Estimates, from a fitted model

Table. ML-estimated bulk modulus [GPa].
MgPt2: 174
Ba5Ga6O14: 81
Li4ScO4: 93
EuFS: 91
Mg2Ir3: 187
FeHS2: 39.6
MoP3Si2: 147
Ni4Sb2.2Sn9.8: 85
RbAs3O8: 60
CaFeAsH: 57
FeAuPd: 160
Li0.25Ag0.75CoO2.06: 143
CS3Sc: 35.2
TaO2Br: 62
MnCuSb2: 64
Mn6O: 122
Hf5S4: 121
NbB12: 241
NaZn2ReN4: 104
Sc2.43Ti0.1F1.57 (Pm-3m): 93
SrSnF6: 23.4
NdNiAsO0.95F0.05 (P4/nmm): 104
Mg0.92Fe0.08O: 165
SnSiS: 50.0